lanthanum(100) (Fm3̄m) grown on indium phosphide (100) (F4̄3m), fit 2 | ML-r2SCAN+rVV10 (remark: this method failed a lab check) | separation work 3.0 J m⁻²
Pm(0001) (P6₃/mmc) grown on TiTc(111) (Pm3̄m), fit 3 | ML-r2SCAN+rVV10 (remark: this method failed a lab check) | separation work 3.6 J m⁻²
P63mc ZnO(0001)A on P63/mmc BaAgSb(11-20), fit 2 | ML-r2SCAN+rVV10 (remark: this method failed a lab check) | separation work 1.5 J m⁻²
FeAl₃Si₂(001) (Pbcn) grown on germanium(100) (Fd3̄m) | ML-r2SCAN+rVV10 (remark: this method failed a lab check) | separation work 2.3 J m⁻²
gallium nitride (111)A (F4̄3m) grown on carbon(110) (Fd3̄m), fit 4 | ML-r2SCAN+rVV10 (remark: this method failed a lab check) | separation work 3.7 J m⁻²
RbAgO(110) (I4/mmm) grown on AgCd₂GaS₄(100) (Pmn2₁) | ML-r2SCAN+rVV10 (remark: this method failed a lab check) | separation work 0.5 J m⁻²
silver indium oxide (011̄2) (R3̄m) grown on barium fluoride (110) (Fm3̄m) | ML-r2SCAN+rVV10 (remark: this method failed a lab check) | separation work 0.6 J m⁻²
Sb₂Te(0001) (P3̄m1) grown on NdPt₂(111) (Fd3̄m) | ML-r2SCAN+rVV10 (remark: this method failed a lab check) | separation work 2.0 J m⁻²
terbium nitride (100) (Fm3̄m) grown on scandium borate (101̄4) (R3̄c) | ML-r2SCAN+rVV10 (remark: this method failed a lab check) | separation work 1.0 J m⁻²
Fm-3m TiN(100) on I4/mmm Y2BiO2(103) | ML-r2SCAN+rVV10 (remark: this method failed a lab check) | separation work 1.2 J m⁻²
zinc sulfide (110) (F4̄3m) grown on gallium(III) selenide (010) (Cc), fit 2 | ML-r2SCAN+rVV10 (remark: this method failed a lab check) | separation work 1.1 J m⁻²
Hf₅Ge₃(101̄0) (P6₃/mcm) grown on copper(I) iodide (101̄0) (P6₃mc) | ML-r2SCAN+rVV10 (remark: this method failed a lab check) | separation work 1.8 J m⁻²
Fm-3m ZrO2(111) on P42/mnm SnO2(101) | ML-r2SCAN+rVV10 (remark: this method failed a lab check) | separation work 2.5 J m⁻²
ruthenium diboride (100) (Pmmn) grown on zinc aluminum selenide (001) (I4̄), fit 2 | ML-r2SCAN+rVV10 (remark: this method failed a lab check) | separation work 1.1 J m⁻²
trinickel silicide (111) (Pm3̄m) grown on hafnium dodecaboride (111) (Fm3̄m) | ML-r2SCAN+rVV10 (remark: this method failed a lab check) | separation work 5.0 J m⁻²
rhodium(100) (Fm3̄m) grown on calcium carbonate (0001) (R3̄c) | ML-r2SCAN+rVV10 (remark: this method failed a lab check) | separation work 0.8 J m⁻²
YGa₂(0001) (P6/mmm) grown on lanthanum(0001) (P6₃/mmc) | ML-r2SCAN+rVV10 (remark: this method failed a lab check) | separation work 2.8 J m⁻²
P2/c ScTaO4(010) on F-43m InSb(110) | ML-r2SCAN+rVV10 (remark: this method failed a lab check) | separation work 0.4 J m⁻²
lead selenide (110) (Fm3̄m) grown on Ca₄Sb₂O(001) (I4/mmm) | ML-r2SCAN+rVV10 (remark: this method failed a lab check) | separation work 0.7 J m⁻²
magnesium tetraboride (001) (Pnma) grown on indium monoselenide (0001) (R3m) | ML-r2SCAN+rVV10 (remark: this method failed a lab check) | separation work 0.6 J m⁻²
P63mc CdBr2(0001) [4H polytype] on Fm-3m CaF2(110) | ML-r2SCAN+rVV10 (remark: this method failed a lab check) | separation work 0.2 J m⁻²
Im-3m Li(100) on Fm-3m Rb2TeCl6(100) | ML-r2SCAN+rVV10 (remark: this method failed a lab check) | separation work 0.7 J m⁻²
TiRu(110) (Pm3̄m) grown on gallium oxide (101̄1) (R3̄c) | ML-r2SCAN+rVV10 (remark: this method failed a lab check) | separation work 3.1 J m⁻²
barium indate (100) (Ima2) grown on bismuth selenide (0001) (R3̄m) | ML-r2SCAN+rVV10 (remark: this method failed a lab check) | separation work 0.9 J m⁻²